Estimates for ideal, clean interfaces

{"formula": "CaFe2O4-type SrIn2O4(001)/cubic TlBr(110) junction", "xc": "surrogate r²SCAN+rVV10", "separation work [J m⁻²]": 0.8}
{"formula": "LaScO3(001) (orthorhombic perovskite structure) with a NiAl(110) overlayer", "xc": "surrogate r²SCAN+rVV10", "remark": "this method failed a lab check: a work of adhesion's change between two substrates", "ideal work of separation (W_sep) [J m⁻²]": 1.5}